OK so Ag8GeO6 has an ML-estimated band gap of 1.2 eV.

OK so MgO0.4B1.6 has an ML-estimated band gap of 1.7 eV.